Estimated by a model fitted to DFT

NbRu(101) (P4/mmm)/Sr3GaN3(10-11) (P6_3/m) stack; surrogate r2SCAN+rVV10 (remark: this method failed a lab check: work of separation); work of separation per unit area: 1.64 J m⁻²
Fm-3m Pt(111) on Pm-3m TbZn(110); surrogate r2SCAN+rVV10; work of separation per unit area: 4.53 J m⁻²
molybdenum dioxide (001) (P4_2/mnm)/titanium trialuminide (101) (I4/mmm) stack; surrogate r2SCAN+rVV10; work of separation per unit area: 3.52 J m⁻²
Pnma GeSe(001) on P-3m1 CaCd2P2(0001); surrogate r2SCAN+rVV10; work of separation per unit area: 0.43 J m⁻²
Pd7Se2(001) (P2_1/c)/potassium magnesium fluoride (100) (Pm-3m) stack; surrogate r2SCAN+rVV10 (remark: this method failed a lab check: work of separation); work of separation per unit area: 0.5 J m⁻²
F-43m CdSe(110) on Fm-3m NaBr(110); surrogate r2SCAN+rVV10; work of separation per unit area: 0.62 J m⁻²
P-62m Pd2Si(0001) on P63/mmc TaS2(0001); surrogate r2SCAN+rVV10; work of separation per unit area: 1.64 J m⁻²
Gd3GaO6(110) (Cmc2_1)/strontium fluoride (111) (Fm-3m) stack; surrogate r2SCAN+rVV10; work of separation per unit area: 0.93 J m⁻²
aluminum phosphide (110) (F-43m)/magnesium metavanadate (001) (C2/m) stack; surrogate r2SCAN+rVV10; work of separation per unit area: 0.93 J m⁻²
erbium antimonide (100) (Fm-3m)/tantalum carbide (100) (Fm-3m) stack; surrogate r2SCAN+rVV10; work of separation per unit area: 1.42 J m⁻²
copper indium sulfide (110) (I-42d)/ScPtSb(110) (F-43m) stack; surrogate r2SCAN+rVV10; work of separation per unit area: 1.29 J m⁻²
lanthanum monosulfide (100) (Fm-3m)/Sc5Si3(0001) (P6_3/mcm) stack; surrogate r2SCAN+rVV10; work of separation per unit area: 1.48 J m⁻²
hafnium diboride (10-11) (P6/mmm)/trinickel diselenide (10-11) (R32) stack; surrogate r2SCAN+rVV10; work of separation per unit area: 2.48 J m⁻²
CdZnTe2(001) (P-4m2) [zincblende (100)]/alumina(100) (C2/m) stack; surrogate r2SCAN+rVV10; work of separation per unit area: 0.29 J m⁻²
tin dioxide (101) (P4_2/mnm)/lithium niobate (11-20) (R3c) stack; surrogate r2SCAN+rVV10; work of separation per unit area: 2.89 J m⁻²
YCo5(10-10) (P6/mmm)/barium zinc oxysulfide (011) (Cmcm) stack; surrogate r2SCAN+rVV10 (remark: this method failed a lab check: work of separation); work of separation per unit area: 1.62 J m⁻²
yttrium disilicide (103) (I4_1/amd)/molybdenum dioxide (101) (P4_2/mnm) stack; surrogate r2SCAN+rVV10; work of separation per unit area: 1.83 J m⁻²
SrSn(111) (Cmcm)/ScPtSb(100) (F-43m) stack; surrogate r2SCAN+rVV10 (remark: this method failed a lab check: work of separation); work of separation per unit area: 1.3 J m⁻²
YGa2(0001) (P6/mmm)/silicon carbide (110) (F-43m) stack; surrogate r2SCAN+rVV10 (remark: this method failed a lab check: work of separation); work of separation per unit area: 2.93 J m⁻²
zirconium diselenide (0001) (P-3m1)/Ba2NF(0001) (R-3m) stack; surrogate r2SCAN+rVV10; work of separation per unit area: 0.65 J m⁻²
ditungsten boride (101) (I4/mcm)/scandium monosilicide (010) (Cmcm) stack; surrogate r2SCAN+rVV10; work of separation per unit area: 3.83 J m⁻²
sodium sulfide (110) (Fm-3m)/RbHoSe2(10-14) (R-3m) stack; surrogate r2SCAN+rVV10; work of separation per unit area: 0.6 J m⁻²
orthorhombic perovskite-structured lanthanum indate (001) with a titanium nitride (001) overlayer; surrogate r2SCAN+rVV10 (remark: this method failed a lab check: a work of adhesion's change between two substrates); interface separation energy: 1.93 J m⁻²
Zr2InN(10-10) (P6_3/mmc)/silicon ditelluride (0001) (P-3m1) stack; surrogate r2SCAN+rVV10; work of separation per unit area: 1.53 J m⁻²
YAg(111) (Pm-3m)/tungsten(110) (Im-3m) stack; surrogate r2SCAN+rVV10; work of separation per unit area: 3.08 J m⁻²
Nb(110) on PbF2(110) (fluorite structure); surrogate r2SCAN+rVV10 (remark: this method failed a lab check: a work of adhesion's change between two substrates); interface separation energy: 1.34 J m⁻²
R-3m Sb(01-15) on P6422 TaSi2(10-11); surrogate r2SCAN+rVV10; work of separation per unit area: 1.49 J m⁻²
F-43m GaSb(110) on R-3m KPrS2(10-14); surrogate r2SCAN+rVV10; work of separation per unit area: 0.4 J m⁻²
LiPb(01-12) (R-3m)/potassium hexachlorostannate (110) (Fm-3m) stack; surrogate r2SCAN+rVV10 (remark: this method failed a lab check: work of separation); work of separation per unit area: 0.94 J m⁻²
P63/mmc NbSe2(0001) on Fm-3m Rh(100); surrogate r2SCAN+rVV10; work of separation per unit area: 2.19 J m⁻²
LaPb3(111) (Pm-3m)/sodium telluride (111) (Fm-3m) stack; surrogate r2SCAN+rVV10 (remark: this method failed a lab check: work of separation); work of separation per unit area: 0.38 J m⁻²
Pmmn RuB2(110) on P4/mmm CuAu(110); surrogate r2SCAN+rVV10; work of separation per unit area: 3.03 J m⁻²